crystal & space group & method & result \\
\hline
O2SSn3 & P-3m1 & ML-r2SCAN+rVV10 & volume per atom 20 Å³/atom \\
AlSc6Zn & P4/mmm & ML-r2SCAN & modulus of elasticity in tension 103 GPa \\